We used a machine-learned model to estimate what the named method would give for every value below; these are not calculations or measurements. Some random noise has been added.

The ML-predicted r2SCAN+rVV10 value of the work of separation after relaxation for Ag(001) in contact with rock salt-type SrO(001) across an interface containing 9.1 Mn atoms per square nanometre (remark: this method failed a lab check: a work of adhesion's change between two substrates) is 2.1 J/m2.
The ML-predicted r2SCAN+rVV10 prediction for the relaxed work of separation (impurity left on the energetically preferred surface) of a film of TiAl(101) on rhombohedral trifluoride-type AlF3(01-12) with H impurities at 4.2e14 cm⁻² at the interface (remark: this method failed a lab check: a work of adhesion's change between two substrates) is about 0.5 J/m².
ML-predicted r2SCAN predicts the relaxed adhesion energy (work per area to split the interface, minimized over which surface keeps the impurity) for Cu(111) bonded to MoO2(010) (tugarinovite structure) with C at a coverage of 0.17 ML in between (remark: not checked against measurements) to be 1.3 J/m2.
For the work of separation for V(110) on ZrO2(110) (polar orthorhombic hafnia structure) with 8.1 atoms of Mg per square nanometre where the two meet (remark: not checked against measurements), the ML-predicted r2SCAN value is about 1.02 J/m².
In ML-predicted r2SCAN, the film-substrate work of separation (including relaxation, with the impurity remaining on the surface where it is more stable) associated with the Cr(110)/rock salt-type VN(110) boundary decorated with S at a dose of 1.4e14 cm^-2 (remark: not checked against measurements) is 3.6 J/m2.
The work of separation after relaxation obtained with ML-predicted r2SCAN+rVV10 for CuPd(110) on Sr-ended cubic perovskite-type SrVO3(001) with 1/3 ML of S between them (remark: this method has passed no lab check, and failed one on pairs that react) is 1.2 J/m².
Result for the Cu(001)/ruthenium diboride-type RuB2(110) boundary decorated with an amount of Mg equivalent to 0.64 ML (remark: not checked against measurements), ML-predicted r2SCAN level, work of adhesion (energy per area to part the interface into relaxed surfaces, leaving the impurity where the energy is lower): about 2.2 J/m2.
If ML-predicted r2SCAN+rVV10 is used for Mo(110) on Mo2C(101) (ζ-Fe2N structure) with B at 0.92 monolayer coverage between them (remark: this method has passed no lab check, and failed one on pairs that react), the resulting relaxed film-substrate work of separation is 5.2 J/m2.
With ML-predicted r2SCAN, the work of separation for W(110) on rock salt-type TaN(110) with F at an areal density of 13.5 nm^-2 between them (remark: not checked against measurements) is 0.1 J/m2.
The ML-predicted r2SCAN number for the relaxed work of separation (impurity left on the energetically preferred surface) of an overlayer of CuAu(101) on Ta2C(01-11) (anti-CdI2 structure) with 9.6e14 Cl atoms per square centimetre at the buried interface (remark: not checked against measurements) is 0.4 J/m2.
In this work, the film-substrate work of separation (including relaxation, with the impurity remaining on the surface where it is more stable) for Ag(111) on W5Si3-type Mo5Si3(101) with Cl at 2/3 monolayer coverage trapped beneath the film (remark: not checked against measurements) at the ML-predicted r2SCAN level is 0.5 J/m².
With the ML-predicted r2SCAN functional, the interfacial work of separation (both surfaces relaxed, impurity retained by the one that binds it more strongly) for a layer of Rh(111) on a substrate of rutile-type MgF2(101) with P impurities at 4.9e14 cm⁻² sandwiched between them (remark: not checked against measurements) works out to 0.01 J/m2.
For the work of separation (relaxed separated slabs minus the joined interface, per unit area, with the impurity on its preferred side) of the Os(0001)/rutile-type TiO2(100) stack with H at a dose of 5.9e14 cm^-2 between the layers (remark: not checked against measurements), ML-predicted r2SCAN yields 0.81 J/m2.
